# Estimates from a network trained on simulations for possibly hypothetical materials

SnZrIrAl intermetallic in F-43m was studied in ML-r²SCAN, where its static ε_r equals 42.2. Within ML-r²SCAN, iron cobalt germanide (FeCoGe2) in P-31m is found to have a bulk modulus K of 134 GPa. Within ML-r2SCAN+rVV10 with HSE06 band edges, Al on Si's site in GeSiSe3 in C2/m (in the growth that favours it most) (remark: further charges may be stable) is found to have a defect formation energy E^f for a mid-gap Fermi level of -0.20 eV. Within ML-r2SCAN+rVV10 with HSE06 band edges, Pmmn CuTe(001) on P-3m1 CaMg2N2(10-11), fit 4 (remark: this method failed a lab check) is found to have a Schottky barrier height for electrons of 2.89 eV. Nb5Te4 on GaAs(001) was studied in ML-r2SCAN with HSE06 band edges (remark: this method failed a lab check), where its Schottky barrier height for electrons equals 0.73 eV. Within ML-r2SCAN+rVV10, TlGe10BiH10O8 in C2/c is found to have a CBM effective mass of 0.94 m_0. The (112) surface plane of chromium fluoride (CrF4) in I41/amd was studied in ML-r²SCAN, where its VBM depth below vacuum equals 9.04 eV. Within ML-r2SCAN+U, Ag2FeGaO4 in Cmc21 (remark: without LO-TO splitting) is found to have a highest Γ-point phonon frequency of 706 cm⁻¹. amorphous Al24.6Ge7.7Ta4.4O63.3 was studied in ML-HSE06 (remark: a learned potential made the glass), where its estimated E_g including tail states equals 5.06 eV. Within ML-r²SCAN, La2SiO4Se in Cmm2 (temperature: 300) is found to have an isotropic average of the lattice thermal conductivity tensor at 300 K without isotopic disorder (phonon Boltzmann equation, r2SCAN meta-GGA) of 2.08 W m-1 K-1. A Sr vacancy defect in sodium strontium lanthanum selenide (NaSr2LaSe4) in P2/m was studied in ML-HSE06 (remark: further charges may be stable), where its charge-state transition level (1+/0) referenced to the VBM equals 0.37 eV. TmInGa intermetallic in I4/mmm was studied in ML-r²SCAN, where its formation enthalpy equals -0.60 eV/atom. Within ML-r²SCAN, cobalt-iron-yttrium-boron glass (50 at.% Co, 17 at.% Fe, 13 at.% Y and 20 at.% B) (remark: a learned potential made the glass) is found to have an energy of formation of -0.05 eV/atom. The (102) surface of V2MoPd in P4/nmm was studied in ML-r²SCAN, where its E_surf equals 2.47 J/m2. Within ML-r²SCAN, the (112) surface plane of DyPdHg2 intermetallic in Cmcm is found to have an electron work function of 3.93 eV. Within ML-r2SCAN with HSE06 band edges, CaPb3 on GaP(001) (remark: this method failed a lab check) is found to have a Schottky barrier height for electrons of 1.02 eV. Within ML-r2SCAN+rVV10, cubic NaCl(110) grown on D0a Cu3Al(100) (remark: this method failed a lab check) is found to have a work of separation per unit area of 0.56 J/m2. Pm-3m KMgF3(100) on F-43m BAs(110) was studied in ML-r2SCAN+rVV10 with HSE06 band edges, where its valence-band edge of the film above that of the substrate equals -3.57 eV. Mo6H12F6N2OSi in P21 was studied in ML-r2SCAN+rVV10, where its effective hole mass equals 10.3 m_0. Within ML-r2SCAN+rVV10, Pnma YF3(010) on I-42d AgGaTe2(101), fit 2 (remark: this method failed a lab check) is found to have a work of separation per unit area of 0.23 J/m2. a film of ScCu on diamond(110) was studied in ML-r2SCAN with HSE06 band edges (remark: this method failed a lab check), where its Schottky barrier height for electrons equals 4.38 eV. The (201) surface plane of Ti2AgCu2 intermetallic in P4/mbm was studied in ML-r²SCAN, where its electron work function equals 4.15 eV. The (100) surface plane of RbSn(C2O4)F in P21/c (from the bulk band edges) was studied in ML-HSE06, where its VBM depth below vacuum equals 6.14 eV. hexagonal Ti2InN(0001)/monoclinic SrGa4O7(100) was studied in ML-r2SCAN+rVV10 with HSE06 band edges (remark: this method failed a lab check), where its Schottky barrier height for electrons equals 0.33 eV. Y5NS4 in I4/mmm was studied in ML-r²SCAN, where its shear modulus equals 60 GPa. a Rh(001) coating on BeAl2O4(101) was studied in ML-r2SCAN+rVV10 with HSE06 band edges, where its Schottky barrier height for electrons equals 4.92 eV. Within ML-r2SCAN+D4, Hf3P2Se9 in P31m is found to have a bulk modulus K of 23.7 GPa. Within ML-r²SCAN, amorphous Zr16.3Hf13.3Si3.7O66.7 (remark: a learned potential made the glass) is found to have a static dielectric constant ε_0 of 19.2. zirconium manganese cobalt silicide (Zr2Mn3Co4Si3) in Fm-3m was studied in ML-PBEsol, where its ρ(300 K) equals 116 uOhm cm. phosphorus in copper at 550 K was studied in ML-r²SCAN, where its segregation free energy at grain boundaries (ΔF_seg) equals -0.87 eV. BaSn4Ge3S8 in Cm was studied in ML-r2SCAN and r2SCAN+rVV10, where its high-frequency relative permittivity equals 12.0. Ca4Al3 intermetallic in P2/c was studied in ML-r2SCAN+rVV10, where its shear modulus equals 20.7 GPa.